| compound | method | remark | conduction band offset ΔE_c (positive if lower in the first layer) [eV] |
|---|---|---|---|
| junction between HgₓCd₁₋ₓS (x = 0.4375) and magnesium selenide on a (001) Hg₀.₃₁₂₅Cd₀.₆₈₇₅S substrate | ML-HSE06 + spin-orbit coupling | this method failed a lab check | 1.65 |